Values estimated by a neural network for materials that may not exist (not first-principles results):

ML-r2SCAN gives Zr6Si2N (space group P42/mnm) an intraband plasma frequency of 2.70 eV.